Surrogate-model predictions for materials that may not exist:

At the ML-r²SCAN level, Pd5 Zr3 (P4/mmm) shows a bulk modulus of 160 GPa.
At the ML-r²SCAN+rVV10 with HSE06 band edges level, hexagonal CdSe(11-20) deposited on AgGaSe2(110) shows a valence offset (film less substrate) of -0.3 eV.
According to ML-r²SCAN+rVV10 with HSE06 band edges, single-layer MoSSe (S side down) in contact with Ni(111) (remark: this method failed a lab check) has an electron barrier of 0.7 eV.
According to ML-RPBE, a (110)-oriented surface of As2 Fe1 V1 (Pbcn) has an adsorption energy of HCOO by RPBE of -1.2 eV.
At the ML-r²SCAN+rVV10 level, Pm-3m TiRu(110) on F-43m SiC(110) (remark: this method failed a lab check) shows a work of separation of 4.4 J/m².
According to ML-r²SCAN, Al5 Au6 In1 (P2/m) has an estimated band gap of 0.0 eV.
According to ML-r²SCAN, Ca7 O25 Si6 Y4 (Amm2) has a mean electron effective mass of 0.6 electron masses.
At the ML-r²SCAN level, a (010)-oriented surface of Fe5 Na3 O9 (C2/c) shows an ionization potential of 4.6 eV.